Machine-learning estimates, not calculations

[ML-estimated r²SCAN+rVV10] hexagonal NiAs (10-10) with a body-centered tetragonal In (101) overlayer: W_sep = 1.43 J/m2